A fitted model's guesses for materials that may not exist (not calculations):

Task: estimate the ML-DFT (r2SCAN) result for the (111) surface of Ti6Ga2AgPt9 [Fm-3m].
Answer: surface formation energy 1.47 J/m^2